# Approximate values from a learned model (not calculations)

ML-r2SCAN+rVV10 with HSE06 band edges run on TiC(100)/monolayer BiOI (remark: this method failed a lab check) finished: n-type SBH = -0.2 eV
ML-r2SCAN+rVV10 with HSE06 band edges run on ZrN(100)/monolayer GaSe (remark: this method failed a lab check) finished: n-type SBH = 0.5 eV
ML-r2SCAN+rVV10 with HSE06 band edges run on Ru(10-10)/monolayer InSe (remark: this method failed a lab check) finished: n-type SBH = 1.0 eV
ML-r2SCAN+rVV10 with HSE06 band edges run on MoSi2(110)/monolayer MoSSe (Se side down) (remark: this method failed a lab check) finished: n-type SBH = 0.7 eV
ML-r2SCAN+rVV10 with HSE06 band edges run on V(110)/monolayer BiOI (remark: this method failed a lab check) finished: n-type SBH = -0.6 eV
ML-r2SCAN+rVV10 with HSE06 band edges run on monolayer WSSe (S side down) on Mg(0001) (remark: this method failed a lab check) finished: n-type SBH = 0.3 eV
ML-r2SCAN+rVV10 with HSE06 band edges run on RhTe2/monolayer phosphorene (remark: this method failed a lab check) finished: n-type SBH = 1.1 eV
ML-r2SCAN+rVV10 with HSE06 band edges run on NbC(100)/monolayer MoTe2 (remark: this method failed a lab check) finished: n-type SBH = 0.3 eV